Predictions of a model fitted to DFT for possibly hypothetical materials (not first-principles results)

Calculations on CePtCd (space group R3m) with ML-r2SCAN yield a phonon-limited resistivity at 300 K of 51 μΩ cm. Calculations on YSc2AlSn3 (space group Cmcm) with ML-r2SCAN yield a phonon-limited resistivity at 300 K of 43.6 μΩ cm.